Predictions of a model fitted to DFT.

At the ML-r²SCAN with HSE06 band edges level, S-site N in Cu2SiS3 (Cmc2_1) (remark: further charges may be stable) shows a transition level above valence band (0/-1) of 0.26 eV. At the ML-r2SCAN level, Sn-site Al in SnO2 (stannic oxide) (P4_2/mnm) (remark: further charges may be stable) shows a transition level above valence band (0/-1) of 0.89 eV. According to ML-DD-RSH-CAM, Sb-site Ge in ZnSb (zinc monoantimonide) (Pbca) (remark: further charges may be stable) has a transition level above valence band (0/-1) of 0.00 eV. At the ML-r²SCAN with HSE06 band edges level, Bi-site Eu in Ti4BiBa2TlO12 (Amm2) (remark: further charges may be stable) shows a transition level above valence band (0/-1) of 2.03 eV. At the ML-r²SCAN with HSE06 band edges level, N-site C in MoSr3N4 (Pmn2_1) (remark: further charges may be stable) shows a transition level above valence band (0/-1) of 1.50 eV. According to ML-r²SCAN with HSE06 band edges, Se-site Cl in BaB2Se6 (Cmce) (remark: further charges may be stable) has a transition level above valence band (0/-1) of 1.02 eV. According to ML-r²SCAN with HSE06 band edges, a Se vacancy defect in CuCsTe3Se (P2_12_12_1) (remark: further charges may be stable) has a transition level above valence band (0/-1) of 1.05 eV. According to ML-r²SCAN+rVV10 with HSE06 band edges, P-site C in Mg2BaP2 (P-3m1) (remark: further charges may be stable) has a transition level above valence band (0/-1) of 0.79 eV. According to ML-HSE06, a Na vacancy defect in ZnNa2GeS4 (I-4) (remark: further charges may be stable) has a transition level above valence band (0/-1) of 0.53 eV. According to ML-r²SCAN+rVV10 with HSE06 band edges, interstitial Se in CdZn2Se3 (P4) (remark: further charges may be stable) has a transition level above valence band (0/-1) of 2.04 eV. According to ML-r²SCAN with HSE06 band edges, Nb on Zr's site in Sr3Lu4ZrIr2O14 (Cm) (remark: further charges may be stable) has a transition level above valence band (0/-1) of 2.71 eV. At the ML-HSE06 level, Cu in an interstitial position in Se (selenium) (P3_121) (remark: further charges may be stable) shows a transition level above valence band (0/-1) of 1.19 eV.